Surrogate-model predictions

Compound & System & Functional & Remark & Transition level above valence band (-2/-3) [eV] \\
\hline
baddeleyite-type HfO$_2$ & interstitial sodium next to a tungsten dopant on a hafnium site & surrogate HSE & shallow levels aren't counted & 5.55 \\